Surrogate-model predictions

Compound  Functional  Remark  Result
Hf (0001) [P63/mmc]/ZrCoBi (110) [F-43m]  ML-r2SCAN+rVV10  this method failed a lab check: work of separation  interface separation energy 3.26 J m-2
Pnma Pt2Ge3(100) on P63/mmc Zn(10-10)  ML-r2SCAN+rVV10  -  interface separation energy 2.21 J m-2
TaNi3 (010) [Pmmn]/Re (0001) [P63/mmc]  ML-r2SCAN+rVV10  -  interface separation energy 5.02 J m-2
I41md NbP(101) on F-43m ScPdSb(110)  ML-r2SCAN+rVV10  this method failed a lab check: work of separation  interface separation energy 2.09 J m-2
VIr3 (100) [Pm-3m]/Y2BiO2 (101) [I4/mmm]  ML-r2SCAN+rVV10  -  interface separation energy 2.46 J m-2
Nb5Se4 (100) [I4/m]/Y2BiO2 (103) [I4/mmm]  ML-r2SCAN+rVV10  -  interface separation energy 0.56 J m-2
Fm-3m NbN(100) on Im-3m Ir3Ge7(100)  ML-r2SCAN+rVV10  -  interface separation energy 1.88 J m-2
ThCl4 (100) [I41/amd]/Ag2BaS2 (0001) [P-3m1]  ML-r2SCAN+rVV10  -  interface separation energy 0.2 J m-2
PdSb2 (111) [Pa-3]/Ti2AlC (0001) [P63/mmc]  ML-r2SCAN+rVV10  -  interface separation energy 3.42 J m-2
Fm-3m Ir(110) on Fm-3m YH2(111)  ML-r2SCAN+rVV10  -  interface separation energy 3.6 J m-2
Os(0001) on MoO3(100) (molybdite structure)  ML-r2SCAN+rVV10  this method failed a lab check: a work of adhesion's change between two substrates  work of interfacial separation per unit area 1.2 J m-2
Lu (10-10) [P63/mmc]/BaTiO3 (100) [P4mm]  ML-r2SCAN+rVV10  this method failed a lab check: work of separation  interface separation energy 2.78 J m-2
Zr3O (10-11) [R-3c]/ScAlN2 (010) [Pmc21] [wurtzite (10-10)]  ML-r2SCAN+rVV10  this method failed a lab check: work of separation  interface separation energy 2.18 J m-2
RbO (011) [Immm]/AgInTe2 (110) [I-42d]  ML-r2SCAN+rVV10  -  interface separation energy 0.33 J m-2
NaBr (110) [Fm-3m]/ZnAl2S4 (110) [Fd-3m]  ML-r2SCAN+rVV10  -  interface separation energy 0.33 J m-2
In (101) in contact with TiSi2 (001) (C49 structure)  ML-r2SCAN+rVV10  this method has passed no lab check, and failed one on pairs that react  work of interfacial separation per unit area 1.45 J m-2
NdPt2 (110) [Fd-3m]/Li3Sb (110) [Fm-3m]  ML-r2SCAN+rVV10  this method failed a lab check: work of separation  interface separation energy 1.86 J m-2
Cmcm ZrSi2(021) on I4/mcm Pt3Ge(211)  ML-r2SCAN+rVV10  -  interface separation energy 3.52 J m-2
Cmcm SrSn(010) on P63/mmc WB2(0001)  ML-r2SCAN+rVV10  -  interface separation energy 1.92 J m-2
CuAu (101) in contact with HfO2 (210) (polar orthorhombic hafnia structure)  ML-r2SCAN+rVV10  this method failed a lab check: a work of adhesion's change between two substrates  work of interfacial separation per unit area 1.03 J m-2
WC (10-10) [P-6m2]/BiCuS2 (001) [Pnma]  ML-r2SCAN+rVV10  this method failed a lab check: work of separation  interface separation energy 1.28 J m-2
Pm-3m LaCd(100) on P6/mmm NbB2(0001)  ML-r2SCAN+rVV10  -  interface separation energy 3.86 J m-2
YbPd (111) [Pm-3m]/AlF3 (0001) [R-3c]  ML-r2SCAN+rVV10  this method failed a lab check: work of separation  interface separation energy 1.64 J m-2
P-6m2 TaN(10-10) on I41/amd Mo2N(101)  ML-r2SCAN+rVV10  -  interface separation energy 3.21 J m-2
W2B (211) [I4/mcm]/TbAs (100) [Fm-3m]  ML-r2SCAN+rVV10  -  interface separation energy 2.57 J m-2
P213 RuGe(100) on P42/mnm Bi2MgO6(100)  ML-r2SCAN+rVV10  -  interface separation energy 3.01 J m-2
P63/mcm Hf5Si3(0001) on P-3m1 CaMg2Bi2(0001)  ML-r2SCAN+rVV10  this method failed a lab check: work of separation  interface separation energy 2.47 J m-2
P63/mmc AlTi4N3(0001) on I41/a SrWO4(001)  ML-r2SCAN+rVV10  this method failed a lab check: work of separation  interface separation energy 2.08 J m-2
Im-3m Mo(111) on R-3m RbLuS2(10-14)  ML-r2SCAN+rVV10  this method failed a lab check: work of separation  interface separation energy 1.39 J m-2
W2B (211) [I4/mcm]/Cr2AlC (10-10) [P63/mmc]  ML-r2SCAN+rVV10  -  interface separation energy 3.15 J m-2
P-3m1 ZrTe2(0001) on P41212 SiO2(001)  ML-r2SCAN+rVV10  this method failed a lab check: work of separation  interface separation energy 0.39 J m-2
ScSi (010) [Cmcm]/ZnCl2 (010) [Pna21]  ML-r2SCAN+rVV10  this method failed a lab check: work of separation  interface separation energy 1.2 J m-2